| Compound | Symmetry | Functional | Result |
|---|---|---|---|
| BaSr2Ta6Br20 | P21/m, monoclinic | ML-r2SCAN meta-GGA | r2SCAN high-frequency relative permittivity 4.78 |
| BiNbF8 | P21/m, monoclinic | ML-HSE06 hybrid DFT | high-frequency dielectric constant 2.65 |
| Rb3SbF6 | P-3c1, trigonal | ML-HSE06 hybrid DFT | high-frequency dielectric constant 2.20 |
| Cs4Be4VCd3S12 | P4/mmm, tetragonal | ML-r2SCAN meta-GGA | high-frequency dielectric constant 4.39 |
| BeZr4Ta2Br12 | P-1, triclinic | ML-HSE06 hybrid DFT | high-frequency dielectric constant 6.47 |
| Al16Te9Se6S9 | C2/m, monoclinic | ML-r2SCAN and r2SCAN+rVV10 | high-frequency dielectric constant 5.89 |
| ordered Hf0.9375Zr0.0625O2 | P1, triclinic | ML-r2SCAN meta-GGA | high-frequency dielectric constant 4.62 |
| Hf2MgBe3Sn2N8 | P-1, triclinic | ML-r2SCAN meta-GGA | high-frequency dielectric constant 6.45 |
| C10H10N2O3 | P-1, triclinic | ML-r2SCAN meta-GGA | r2SCAN high-frequency relative permittivity 3.06 |
| HoAsO4 | C2/c, monoclinic | ML-HSE06 hybrid DFT | high-frequency dielectric constant 3.47 |
| Y3Sc3Sn12N22 | Cc, monoclinic | ML-HSE06 hybrid DFT | high-frequency dielectric constant 6.54 |
| KMnCl3 | Pnma | ML-HSE06 hybrid DFT | high-frequency dielectric constant 2.91 |